Properties predicted by machine learning for known or invented materials (not calculations).

ML-DFT (r2SCAN) predicts that LaNbO6Sn (P-31c, no. 163) has an estimated gap slope with log volume of -1.65 eV.
ML-r2SCAN+U gives As2F12Mn (I-42d, no. 122) an estimated gap slope with log volume of 3.05 eV.
ML-r2SCAN+U gives AlLuMnO4 (P1, no. 1) an estimated gap slope with log volume of -0.72 eV.
ML-DFT (r2SCAN) gives FHo4Na5O16Si4 (I-4, no. 82) (remark: 4f levels left out) an estimated gap slope with log volume of -7.45 eV.
ML-DFT (r2SCAN) gives LaN3W (P21/m, no. 11) an estimated gap slope with log volume of 1.79 eV.
ML-r2SCAN+rVV10 predicts that SnGeTe2 (R-3m) has an estimated gap slope with log volume of 3.94 eV.
ML-r2SCAN+rVV10 predicts that EuPS4Tl (Pnma, no. 62) has an estimated gap slope with log volume of 1.54 eV.